Estimates for ideal, clean interfaces

Within estimated r2SCAN+rVV10, a 1T'-MoTe2(001)/hexagonal CdS(10-10) stack (remark: this method failed a lab check: work of separation) is found to have a work of separation (WoS) of 0.3 J/m2.
a Ti3InN(110)/Sr3SnO(110) stack was studied in estimated r2SCAN+rVV10, where its work of separation (WoS) equals 1.6 J/m2.